Rough figures, taken from calculations and perturbed at random.

Checked the approximate DFT-HSE06 energy for Ge-site substitution in the second atomic layer of Ge with respect to the main interfacial site for Sn substituting for Ge or Si at the interface of Ge grown on Si0.25Ge0.75(001) (areal density 1.59 × 10¹⁴ cm⁻²) (remark: the alloy is an ordered stand-in) and got 0.0 eV.
For the Al host with S solute at T = 600 K, the free energy change per solute atom on segregation from the bulk to grain boundaries expected from approximate DFT-r2SCAN is -1.09 eV.
For the E_b (positive = bound) for (Mg_Al–Mg_Al)[1+] formed from Mg_Al[0] + Mg_Al[0] + h⁺ of the Mg-Mg pair (Mg_Al–Mg_Al) in wurtzite aluminum nitride, approximate DFT-HSE06 yields 0.0 eV.
System: the N-H pair (N_O–H_i) in hexagonal lanthanum oxide (P-3m1); functional: approximate DFT-HSE06; metastable (0/1−) charge transition level below the CBM: -0.2 eV.
The approximate DFT-r2SCAN prediction for the lowest calculated energy vs. the NN pair (charge +2, separation 4.31 Å) of the Ga-vacancy pair (Ga_In–V_O) in bixbyite indium oxide is 0.5 eV.
The approximate DFT-r2SCAN value of the relative energy ΔE at the substitutional Ga site in the third atomic layer of GaAs (main interface site taken as zero) for Sc in place of Ga or In at the interface of In0.25Ga0.75As on GaAs(001) (1.56×10¹⁴ per cm²) is 0.2 eV.
System: the ZrSe2/In2Se3-oct vdW heterojunction (remark: this method failed a lab check: barrier for holes); functional: approximate r²SCAN+rVV10 with HSE06 band edges; VBO (In2Se3-oct relative to ZrSe2): about -0.94 eV.
Based on approximate r²SCAN with hybrid band edges, the conduction band discontinuity (Al0.6Ca0.4O1.3 minus GaN) for amorphous Al0.6Ca0.4O1.3 on GaN (remark: a learned potential made the glass; this method failed a lab check: barrier for electrons) is estimated at about 2.03 eV.
As for interstitial Br (Br_i) diffusion in rhombohedral yttrium oxyfluoride (1- charge state) (remark: In r2SCAN a form with the displaced host atom further from the guest, or the host further rearranged, lies up to 0.3 eV below the lowest compact form), the migration energy for two-dimensional diffusion in the (0 0 1) plane with approximate DFT-HSE06 comes out at about 0.70 eV.
Result for the ZrSi2/Si(110) interface, with P segregated at the interface (remark: this method failed its lab check), approximate r²SCAN with HSE06 band edges level, n-type SBH: about 0.55 eV.
What does approximate r²SCAN with HSE06 band edges give for the n-type SBH of TiN on GaN(0001) (remark: this method failed its lab check)? 0.9 eV.
The approximate DFT-HSE06 prediction for the metastable (2+/1+) charge transition level below the CBM of the Zr-H pair (Zr_Al–H_i) in sapphire (alumina) is about 2.71 eV.
The approximate DFT-HSE06 data give the E_b (positive = bound) for (Hf_In–V_Zn)[2+] formed from Hf_In[1+] + V_Zn[1+] for Hf on In's site next to a vacancy of Zn in InGaZnO4 (P2/m, an ordered alloy) (remark: the host may rearrange around Hf_In–v_Zn(+2); a lower state of Hf_In–v_Zn(+2) may be missing; the host may rearrange around v_Zn(+1); a lower state of v_Zn(+1) may be missing) as about -1.0 eV.
Within the approximate r²SCAN+rVV10 with HSE06 band edges approximation, the CBO (Ga2AsP relative to Ga2O3) for a tetragonal Ga2AsP(100) [zincblende (110)]/monoclinic Ga2O3(100) junction takes the value 0.78 eV.
